Surrogate-model predictions

Within ML-r2SCAN+rVV10, the interface between Pt (111) and Nb-terminated Nb2AlC (0001) (remark: this method has passed no lab check, and failed one on pairs that react) is found to have a work of separation of 6.1 J/m².
Within ML-r2SCAN+rVV10, AgMg(110) on O-ended PdCoO2(0001) (delafossite structure) (remark: this method has passed no lab check, and failed one on pairs that react) is found to have a work of separation of 4 J/m².
InPO4 (112) with a Ti3AlC (100) overlayer was studied in ML-r2SCAN+rVV10 (remark: this method failed a lab check: work of separation), where its work of separation equals 2.3 J/m².
P6/mmm YGa2(10-11) on R-3m NaRhO2(0001) was studied in ML-r2SCAN+rVV10 (remark: this method failed a lab check: work of separation), where its work of separation equals 0.8 J/m².
Within ML-r2SCAN+rVV10, Cu3VSe4 (100) with a bcc W (110) overlayer (remark: this method failed a lab check: work of separation) is found to have a work of separation of 1.7 J/m².
Within ML-r2SCAN+rVV10, LaBO3 (100) with a PdSi (101) overlayer (remark: this method failed a lab check: work of separation) is found to have a work of separation of 0.9 J/m².
Within ML-r2SCAN+rVV10, TbPO4 (110) with an YPO4 (110) overlayer is found to have a work of separation of 1.3 J/m².
Im-3m W(100) on R-3m Sb(0001) was studied in ML-r2SCAN+rVV10, where its work of separation equals 2.8 J/m².
Within ML-r2SCAN+rVV10, I4/mmm Dy2O2Te(103) on I-42d AgAlS2(101) is found to have a work of separation of 0.8 J/m².
Within ML-r2SCAN+rVV10, BaTiF6 (10-10) with a HoTl (100) overlayer (remark: this method failed a lab check: work of separation) is found to have a work of separation of 1.8 J/m².
Within ML-r2SCAN+rVV10, InGaN2 (010) [wurtzite (10-10)] with a Tm2O2S (0001) overlayer is found to have a work of separation of 1.7 J/m².
SiO2 (001) (I-42d) with a Co2MnGe (111) overlayer was studied in ML-r2SCAN+rVV10 (remark: this method failed a lab check: work of separation), where its work of separation equals 2.2 J/m².
W5Si3 (101) with a Fe3Al2Si4 (010) overlayer was studied in ML-r2SCAN+rVV10, where its work of separation equals 3.8 J/m².
Within ML-r2SCAN+rVV10, R-3m Sb(0001) on P-62m CaAgAs(0001) (remark: this method failed a lab check: work of separation) is found to have a work of separation of 0.5 J/m².
Within ML-r2SCAN+rVV10, Ba2NF (01-12) with a hexagonal CdS (0001)A overlayer is found to have a work of separation of 1 J/m².
Within ML-r2SCAN+rVV10, OsP2 (010) with a MgAu (110) overlayer (remark: this method failed a lab check: work of separation) is found to have a work of separation of 1.8 J/m².
GdAlO3 (001) with a Fe4N (110) overlayer was studied in ML-r2SCAN+rVV10 (remark: this method failed a lab check: work of separation), where its work of separation equals 2.7 J/m².
NbAu2 (10-10) with a Mo2B (001) overlayer was studied in ML-r2SCAN+rVV10, where its work of separation equals 4.7 J/m².
Within ML-r2SCAN+rVV10, Ba2Nb5O9 (001) with an In (001) overlayer is found to have a work of separation of 0.9 J/m².
P-4m2 Ga2AsP(100) [zincblende (110)] on Fm-3m SrF2(110) was studied in ML-r2SCAN+rVV10, where its work of separation equals 0.8 J/m².
Within ML-r2SCAN+rVV10, Fm-3m Fe3Al(100) on P63/mmc Ti(0001) is found to have a work of separation of 4.5 J/m².
I4/mcm CuAl2(101) on R-3m KLaTe2(01-12) was studied in ML-r2SCAN+rVV10 (remark: this method failed a lab check: work of separation), where its work of separation equals 0.8 J/m².
LiBr (100) with a TiAl (001) overlayer was studied in ML-r2SCAN+rVV10 (remark: this method failed a lab check: work of separation), where its work of separation equals 0.7 J/m².
Within ML-r2SCAN+rVV10, Cmcm ScSi(010) on Fm-3m Ag(100) is found to have a work of separation of 1.9 J/m².